Estimates for ideal, clean interfaces

At the ML-r2SCAN+rVV10 level, RuB₂ (110)/Zn₃P₂ (100) (remark: this method failed a lab check: work of separation) shows a work of separation per unit area of 2.3 J m-2. At the ML-r2SCAN+rVV10 level, LaZn₅ (101̄0)/KYS₂ (0001) (remark: this method failed a lab check: work of separation) shows a work of separation per unit area of 0.3 J m-2. According to ML-r2SCAN+rVV10, MgBr₂ (0001)/AlInN₂ (010) [wurtzite (10-10)] has a work of separation per unit area of 0.3 J m-2. According to ML-r2SCAN+rVV10, CdTe (110)/Cu₂CdSnTe₄ (101) has a work of separation per unit area of 0.5 J m-2. At the ML-r2SCAN+rVV10 level, K₂HgO₂ (001)/Li₃As (101̄1) shows a work of separation per unit area of 0.9 J m-2. According to ML-r2SCAN+rVV10, cubic La (100)/ScTaO₄ (110) (remark: this method failed a lab check: work of separation) has a work of separation per unit area of 1.7 J m-2. At the ML-r2SCAN+rVV10 level, TiC (100)/Fe₃Al₂Si₄ (010) shows a work of separation per unit area of 2.3 J m-2. At the ML-r2SCAN+rVV10 level, TiW (100) [bcc (100)]/BaMoO₃ (100) shows a work of separation per unit area of 3.6 J m-2.